Machine-learning estimates, not calculations

{"compound": "3C-SiC", "space_group": "F-43m", "system": "P on Si's site next to interstitial vanadium (V, which isn't a vacancy)", "method": "ML-HSE", "binding energy (positive if they attract) (Fermi level at the conduction band's bottom) [eV]": 0.66}
{"compound": "HfO2", "space_group": "Pca21", "system": "boron at a hafnium site next to a La_Hf substitution", "method": "ML-HSE06", "neutral complex dissociation energy [eV]": 1.65}